Learned estimates of DFT results (not calculations):

Within ML-HSE06, a (001) slab of double perovskite Sr2CuWO6 (from the bulk band edges) is found to have an ionization potential (IP) of 4.69 eV.

The (130) surface of CsLiZrS3 in Cmcm (from the bulk band edges) was studied in ML-HSE06, where its ionization potential (IP) equals 5.41 eV.

Within ML-HSE06, a (101) slab of tetragonal TiGeO4 in I41md (from the bulk band edges) is found to have an ionization potential (IP) of 8.33 eV.

Within ML-HSE06, a (0001) slab of trigonal NaPbVF6 in P-31c (from the bulk band edges) is found to have an ionization potential (IP) of 6.20 eV.

Within ML-HSE06, a (110) slab of monoclinic NaCrGe2O6 in P21/c (from the bulk band edges) is found to have an ionization potential (IP) of 7.57 eV.

Within ML-r2SCAN, a (100) slab of orthorhombic Ba35PtO36 in Amm2 (from the bulk band edges) is found to have an ionization potential (IP) of 2.42 eV.

Within ML-r2SCAN, the (001) surface of PaO(BO3) in Pmma (from the bulk band edges) is found to have an ionization potential (IP) of 7.47 eV.

The (001) surface of Na3Nd2DyMg3Se9 in P21/c (from the bulk band edges) was studied in ML-HSE06 (remark: 4f levels left out), where its ionization potential (IP) equals 4.98 eV.

A (001) slab of monoclinic TeS2 in P21/c (from the bulk band edges) was studied in ML-HSE06, where its ionization potential (IP) equals 5.73 eV.

Within ML-r2SCAN, a (40-1) slab of monoclinic Ag3Cr3TiS8 in Cm (from the bulk band edges) is found to have an ionization potential (IP) of 5.73 eV.

Within ML-r2SCAN+U, the (001) surface of MnAlO(PO4) in P21/c (from the bulk band edges) is found to have an ionization potential (IP) of 7.01 eV.

A (100) slab of orthorhombic Hg2CdS3 in Cmc21 (from the bulk band edges) was studied in ML-r2SCAN+rVV10, where its ionization potential (IP) equals 5.80 eV.

Within ML-r2SCAN+rVV10, a (10-10) slab of hexagonal ordered Ba3Hf0.5Zr0.5O5 in P6/mmm (from the bulk band edges) is found to have an ionization potential (IP) of 3.03 eV.

Within ML-r2SCAN, a (001) slab of orthorhombic MgSnS3 in Pnma (from the bulk band edges) is found to have an ionization potential (IP) of 6.76 eV.

The (100) surface of SnS2O5 in C2/c (from the bulk band edges) was studied in ML-HSE06, where its ionization potential (IP) equals 6.56 eV.

A (10-14) slab of rhombohedral KTbO2 in R-3m (from the bulk band edges) was studied in ML-r2SCAN+rVV10 (remark: 4f levels left out), where its ionization potential (IP) equals 4.36 eV.

Within ML-HSE06, the (001) surface of ScNbO4 in P-4m2 (from the bulk band edges) is found to have an ionization potential (IP) of 8.57 eV.

A (001) slab of tetragonal Sr2SiO4 in I4/mmm (from the bulk band edges) was studied in ML-HSE06, where its ionization potential (IP) equals 4.21 eV.

A (011) slab of monoclinic GaP3O9 in P21/c (from the bulk band edges) was studied in ML-r2SCAN, where its ionization potential (IP) equals 8.64 eV.

Within ML-HSE06, a (001) slab of tetragonal CaMgS2 in I41/amd (from the bulk band edges) is found to have an ionization potential (IP) of 5.61 eV.

Within ML-HSE06, the (01-12) surface of CoF3 in R-3 (from the bulk band edges) is found to have an ionization potential (IP) of 11.35 eV.

The (11-23) surface of Zr2Ru3Bi2 in R3m (from the bulk band edges) was studied in ML-HSE06, where its ionization potential (IP) equals 3.87 eV.

Within ML-r2SCAN+U, a (102) slab of tetragonal Mg30CdFeO32 in P4/mmm (from the bulk band edges) is found to have an ionization potential (IP) of 3.62 eV.

A (20-1) slab of triclinic C4H14MoN8O6 in P-1 (from the bulk band edges) was studied in ML-r2SCAN+rVV10, where its ionization potential (IP) equals 6.68 eV.

A (111) slab of orthorhombic SrBiF5 in Pbcm (from the bulk band edges) was studied in ML-r2SCAN, where its ionization potential (IP) equals 7.66 eV.

A (11-2) slab of monoclinic Ba2Cd(GaO3)2 in C2/m (from the bulk band edges) was studied in ML-HSE06, where its ionization potential (IP) equals 5.92 eV.

Within ML-r2SCAN, a (011) slab of orthorhombic Ba3Ga2N4 in P212121 (from the bulk band edges) is found to have an ionization potential (IP) of 2.20 eV.

Within ML-HSE06, the (10-11) surface of PbHfN2 in P-3m1 (from the bulk band edges) is found to have an ionization potential (IP) of 4.22 eV.

A (001) slab of monoclinic ZnNbO3Br in C2/m (from the bulk band edges) was studied in ML-r2SCAN, where its ionization potential (IP) equals 7.42 eV.

Within ML-HSE06, a (011) slab of monoclinic ordered Ba2Ni3I1.5Br0.5O4 in P21/c (from the bulk band edges) is found to have an ionization potential (IP) of 5.23 eV.

A (100) slab of orthorhombic Sr2SnO4 in Ama2 (from the bulk band edges) was studied in ML-HSE06, where its ionization potential (IP) equals 5.22 eV.

Within ML-r2SCAN, the (001) surface of Sr(SSiN)2 in C2/c (from the bulk band edges) is found to have an ionization potential (IP) of 5.41 eV.